Formula & Theory & Remark & Formation energy [eV/atom] \\
\hline
SnN glass (atomic ratio Sn:N = 72:28, 2.800 g/cc) & ML-r2SCAN+rVV10 & a learned potential made the glass & 0.23 \\